Calculated results with some random noise added

Q: What does approximate HSE06 give for the Ge vacancy paired with a F_i interstitial in zinc-blende SiGe (an ordered alloy) (remark: v_Ge–F_i can rearrange into a lower defect)?
A: The energy of the -1/-2 transition above the valence band top is 0.9 eV.

Task: estimate the approximate r2SCAN result for substitutional Sn on the Ti sublattice diffusing with a Ti vacancy carrying total charge -4 in anatase TiO2 (remark: The r2SCAN search in 96 sites also met a path whose top is at only about 2.1 eV).
Answer: migration enthalpy (in all three dimensions) 2.52 eV

Q: What does approximate HSE06 give for Al at a site normally held by Si immediately neighbouring substitutional Au on the Si site in diamond cubic Si (Fd-3m)?
A: The energy released by the reaction Al_Si(-1) + Au_Si(+1) → Al_Si–Au_Si(0) is 0.79 eV.

Task: estimate the approximate HSE06 result for interstitial H paired with a single Sr atom replacing La at nearest-neighbour distance in rhombohedral perovskite LaAlO3.
Answer: binding energy (positive if they attract) (Sr_La(-1) + H_i(+1) → Sr_La–H_i(0)) 0.44 eV

Task: estimate the approximate HSE06 result for the As_C-V_C complex in diamond.
Answer: complex binding energy, As_C(+1) + v_C(-1) → As_C–v_C(0) 7.37 eV

Q: What does approximate HSE06 give for a vacant In site beside Ga at an In site in bixbyite In2O3?
A: The binding energy at E_F = mid-gap is 0.78 eV.

Task: estimate the approximate HSE06 result for the Zr monovacancy in the first coordination shell of a single Ge atom replacing Zr in monoclinic ZrO2 (remark: Ge_Zr–v_Zr(-4) may not be converged; Ge_Zr–v_Zr(-6) may not be converged).
Answer: transition level above valence band (-4/-6) 4.17 eV

Task: estimate the approximate HSE06 result for Sc on Hf's site next to Si on Hf's site in polar orthorhombic HfO2 (Pca21) (remark: the host may rearrange around Sc_Hf–Si_Hf(+2); the host may rearrange around Sc_Hf(+1)).
Answer: equilibrium binding energy at the host's own trapped hole's level 0.2 eV

Q: What does approximate HSE06 give for substitutional Al on the Ge sublattice beside substitutional Al on the Ge sublattice in germanium (remark: Al_Ge–Al_Ge(0) may not be converged)?
A: The 0/-1 level relative to the VBM is -0.07 eV.

Task: estimate the approximate r2SCAN result for mobile interstitial Sb carrying total charge +1 in Cu2O (cuprite) (remark: The lowest form's or the saddle's largest moves, in the smaller cell and then in HSE06, add up to over 0.8 Å, so HSE06's value is less sure; In HSE06, in the smaller cell, the end of a hop relaxed to below the form that HSE06's barrier counts from, so that barrier may be too low by about 0.2 eV).
Answer: migration barrier (in all three dimensions) 0.63 eV

Q: What does approximate HSE06 give for the Na_Zn-H_i complex in zincite (ZnO) (remark: a level of Na_Zn may be missing)?
A: The energy lowering upon pairing, Na_Zn(-1) + H_i(+1) → Na_Zn–H_i(0) is 1.41 eV.

Q: What does approximate HSE06 give for substitutional P on the Ge sublattice in quartz-type GeO2 (remark: the host may rearrange around P_Ge(-1))?
A: The ε(+1/-1) above the valence band maximum is 4.68 eV.

Q: What does approximate HSE06 give for Li on the Ga site paired with a H atom at an interstitial site in β-Ga2O3?
A: The ε(0/-1) above the valence band maximum is 1.4 eV.

Q: What does approximate HSE06 give for a K atom at an interstitial site beside Mg at a Si site in α-quartz SiO2 (remark: the host may rearrange around Mg_Si–K_i(+1); Mg_Si–K_i(+1) may not be converged)?
A: The thermodynamic +1/0 level above the valence band is 2.54 eV.

Task: estimate the approximate r2SCAN result for Si on the Ir site paired with a Ir vacancy in Ir (fcc).
Answer: energy barrier for diffusion (excluding formation) (in all three dimensions) 2.02 eV

Task: estimate the approximate HSE06 result for C substituting for S paired with Re on the W site in tungstenite (WS2) (P63/mmc) (remark: the donor level of Re_W is probably too deep).
Answer: binding energy (Fermi level at mid-gap) 0.93 eV

Q: What does approximate r2SCAN give for interstitially diffusing Zr with charge +4 in CdTe (F-43m) (zinc-blende)?
A: The migration barrier (in all three dimensions) is 1.2 eV.

Q: What does approximate r2SCAN give for S on interstitial sites, q = +2 in SrTiO3 (tetragonal)?
A: The kinetic barrier to long-range diffusion (in all three dimensions) is 0.94 eV.

Task: estimate the approximate HSE06 result for the -4 state of vacancy-assisted Ca on Al sites (with V_Al) in Al2O3 (R-3c) (corundum) (remark: 2 of the search's elastic bands or relaxations gave no result, which could hide a lower path; The guest and the vacancy have formal charges of one sign, so they may repel, and be kept together only by the definition).
Answer: rate-limiting migration barrier (within the (0 0 1) plane) 2.46 eV

Q: What does approximate HSE06 give for interstitial H next to interstitial H in β-Si3N4?
A: The E_B (neutral) is 3.78 eV.

Task: estimate the approximate HSE06 result for the Hf_In-Sn_Ga complex in crystalline InGaZnO4, with Ga and Zn ordered in rows (remark: Hf_In–Sn_Ga(+2) can rearrange into a lower defect).
Answer: binding energy for Hf_In(+1) + Sn_Ga(+1) → Hf_In–Sn_Ga(+2) 0.22 eV

Q: What does approximate HSE06 give for a complex of Se at a S site and W on the Mo site in bulk 2H-MoS2?
A: The binding energy (positive if they attract) (Fermi level at the valence band's top) is 0.09 eV.

Task: estimate the approximate r2SCAN result for the interstitial He atom in TiSi2 (Fddd) (C54).
Answer: migration energy (in all three dimensions) 0.05 eV

Q: What does approximate HSE06 give for interstitial C with charge 0 in zinc-blende ZnSe (unpaired electrons: 2) (remark: If the spin changes on the way, to 0 unpaired electrons, the barrier in r2SCAN could be as low as 0.99 eV; If the spin changes on the way, to 0 unpaired electrons, the barrier in HSE06 could be as low as 0.88 eV; In r2SCAN, in the smaller cell, this record's own spin lies at only 0.86 eV at the highest saddle of the path with 0 unpaired electrons)?
A: The migration barrier (in all three dimensions) is 1.64 eV.